Surrogate-model predictions

compound, method, remark, work of separation [J/m²]
film of hexagonal NdGa₂(0001) on orthorhombic KAuO₂(001), estimated r²SCAN+rVV10, this method failed a lab check: work of separation, 0.5
Ba(110) deposited on NiSi(011), estimated r²SCAN+rVV10, "this method has passed no lab check, and failed one on pairs that react", 2.28
P4/mmm MnPt(110) on Fm-3m Na2O(110), estimated r²SCAN+rVV10, this method failed a lab check: work of separation, 1.88
film of cubic LiBr(100) on rhombohedral Bi₂Te₃(0001), estimated r²SCAN+rVV10, -, 0.23
Al(111) deposited on HfN(110), estimated r²SCAN+rVV10, "this method has passed no lab check, and failed one on pairs that react", 3.23
film of cubic GeTe(100) on rhombohedral AgScO₂(01-12), estimated r²SCAN+rVV10, -, 0.65
P42/mnm MgH2(110) on P42/m PdS(101), estimated r²SCAN+rVV10, -, 1.14
film of olivine-type BeAl₂O₄(010) on tetragonal Rb₂CaH₄(001), estimated r²SCAN+rVV10, -, 0.99
film of delafossite PtCoO₂(0001) on orthorhombic Cu₃Sn(100), estimated r²SCAN+rVV10, -, 4.8
film of cubic NiAl(111) on tetragonal MoO₂(001), estimated r²SCAN+rVV10, -, 2.54
film of L12 VRh₃(100) on orthorhombic perovskite NaMgF₃(010), estimated r²SCAN+rVV10, this method failed a lab check: work of separation, 0.95
film of CsCl-type LiTl(100) on rutile IrO₂(101), estimated r²SCAN+rVV10, -, 3.05